Surrogate-model predictions

monoclinic ZrO2 (P21/c), Ba on Zr's site next to Ge on Zr's site by ML-HSE06 hybrid DFT (remark: shallow levels aren't counted) → transition level ε(0/2-) measured from the VBM 1.85 eV
wurtzite AlN (P63mc), La on Al's site next to interstitial O by ML-predicted HSE06 hybrid DFT (remark: shallow levels aren't counted) → transition level ε(+/0) measured from the VBM 0.68 eV
cubic calcium fluoride, complex of a cobalt interstitial defect and a nitrogen interstitial defect (Coᵢ–Nᵢ) by estimated HSE06 hybrid DFT (remark: shallow levels aren't counted) → transition level ε(0/-) measured from the VBM 7.67 eV
polar orthorhombic hafnia (Pca2₁), complex of nickel substituting for hafnium and selenium substituting for oxygen (NiHf–SeO) by ML-estimated HSE06 hybrid DFT (remark: shallow levels aren't counted) → transition level ε(2-/3-) measured from the VBM 5.05 eV
4H-silicon carbide, complex of lanthanum substituting for carbon and nitrogen substituting for carbon (LaC–NC) by estimated HSE06 hybrid DFT (remark: shallow levels aren't counted) → transition level ε(3+/2+) measured from the VBM 0.36 eV
rutile titania (P4₂/mnm), complex of fluorine substituting for oxygen and iron substituting for titanium (FO–FeTi) by ML-predicted HSE06 hybrid DFT (remark: shallow levels aren't counted) → transition level ε(0/-) measured from the VBM 3.03 eV
zinc(II) selenide (ZnSe), complex of carbon substituting for selenium and a hydrogen interstitial defect (C_Se–Hᵢ) by estimated HSE06 hybrid DFT (remark: shallow levels aren't counted) → transition level ε(+/0) measured from the VBM 0.16 eV
2H-tungsten diselenide, complex of silver substituting for tungsten and phosphorus substituting for selenium (AgW–PSe) by surrogate HSE06 hybrid DFT (remark: shallow levels aren't counted) → transition level ε(0/-) measured from the VBM 0.54 eV
2H-molybdenum disulphide, complex of boron substituting for molybdenum and zinc substituting for molybdenum (BMo–ZnMo) by ML-estimated HSE06 hybrid DFT (remark: shallow levels aren't counted) → transition level ε(0/-) measured from the VBM 0.27 eV
low quartz (silicon dioxide), complex of a silicon-site vacancy and a vanadium interstitial defect by estimated HSE06 hybrid DFT (remark: shallow levels aren't counted) → transition level ε(+/0) measured from the VBM 3.95 eV
beta-silicon nitride (P6₃/m), complex of phosphorus substituting for silicon and a chromium interstitial defect (P_Si–Crᵢ) by surrogate HSE06 hybrid DFT (remark: shallow levels aren't counted) → transition level ε(0/-) measured from the VBM 3.62 eV
monoclinic HZO (HfZrO₄) (Pc), complex of strontium substituting for hafnium and tungsten substituting for hafnium (SrHf–WHf), chemically ordered alloy by ML-estimated HSE06 hybrid DFT (remark: shallow levels aren't counted) → transition level ε(2+/0) measured from the VBM 0.9 eV